All values below are estimates from a machine-learned model of what the named method would give, not calculations or measurements. Some random noise has been added.

The value we adopt for the surrogate r2SCAN relaxed separation work of Al2SiO5(101) (andalusite structure) coated with Pt(111), with a sheet density of 5.3e14 F atoms per cm² at the boundary (remark: not checked against measurements) is 1.54 J/m².
According to surrogate r2SCAN, the separation energy per unit area (after relaxation, impurity kept on the side that minimizes the energy) for a layer of Cu(001) on a substrate of Ti-ended aluminium diboride-type TiB2(0001) with 1.3e15 S atoms per square centimetre sandwiched between them (remark: not checked against measurements) equals 1.7 J/m².
What does surrogate r2SCAN+rVV10 give for the relaxed separation work (lower of the values for leaving the impurity on the film or on the substrate) of an interface holding P at 0.57 monolayer coverage between Mg(0001) and B-ended MgB2(0001) (aluminium diboride structure) (remark: this method has passed no lab check, and failed one on pairs that react)? 2.1 J/m².
In the surrogate r2SCAN description of an interface holding N at a dose of 1.3e15 cm^-2 between RuAl(110) and ruthenium diboride-type RuB2(210) (remark: not checked against measurements), the relaxed film-substrate work of separation is 1.95 J/m².
According to surrogate r2SCAN, the relaxed adhesion energy (work per area to split the interface, minimized over which surface keeps the impurity) for an interface holding N at a coverage of 0.62 ML between Os(0001) and wurtzite-type ZnO(10-10) (remark: not checked against measurements) equals 0.44 J/m2.
The film-substrate work of separation (including relaxation, with the impurity remaining on the surface where it is more stable) that surrogate r2SCAN+rVV10 assigns to the Ir(111)-on-Ru-ended caesium chloride-type RuSi(111) interface carrying 1.1e15 Al atoms per square centimetre (remark: this method has passed no lab check, and failed one on pairs that react) is 4.46 J/m².
For a film of Cr(110) on TaC(110) (rock salt structure) with 9.5 C atoms per square nanometre at the interface (remark: not checked against measurements), we find the surrogate r2SCAN relaxed separation work (lower of the values for leaving the impurity on the film or on the substrate) to be about 4.39 J/m2.
Question: For the Pb(111)/MgO(110) (rock salt structure) interface with F impurities at 1.0e15 cm⁻² (remark: this method failed a lab check: a work of adhesion's change between two substrates), what is the film-substrate work of separation (including relaxation, with the impurity remaining on the surface where it is more stable) in surrogate r2SCAN+rVV10? Answer: about 2.6 J/m2.
The relaxed adhesion energy (work per area to split the interface, minimized over which surface keeps the impurity) obtained with surrogate r2SCAN for Pd(001) bonded to ZrO2(110) (polar orthorhombic hafnia structure) with a sheet density of 9.0e14 Si atoms per cm² in between (remark: not checked against measurements) is 1.42 J/m².
Applied to Pd(111) bonded to delafossite-type PtCoO2(11-20) with C impurities at 6.1e14 cm⁻² in between (remark: not checked against measurements), surrogate r2SCAN gives the relaxed interfacial work of separation as 1.7 J/m2.
The surrogate r2SCAN data give the impurity-modified work of separation for the TiAl(101)/CaZrO3(001) (orthorhombic perovskite structure) interface after the addition of 13.0 Mn atoms per square nanometre (remark: not checked against measurements) as 2.08 J/m2.
Going by surrogate r2SCAN+rVV10, the work of separation after relaxation for an interface holding S at 6.6 atoms per nm² between Zn(0001) and LaScO3(100) (orthorhombic perovskite structure) (remark: this method failed a lab check: a work of adhesion's change between two substrates) should be 0.91 J/m2.
With exchange and correlation described by surrogate r2SCAN+rVV10, the relaxed interfacial work of separation for Ru(0001) on Si3N4(10-10) (β-silicon nitride structure) with Cl at 0.57 monolayer coverage where the two meet (remark: this method failed its lab check) is about 1.2 J/m2.
Result for an interface holding 11.4 C atoms per square nanometre between Ca(111) and Al-ended 211 MAX-type Ti2AlC(0001) (remark: not checked against measurements), surrogate r2SCAN level, relaxed work of separation: 0.9 J/m².
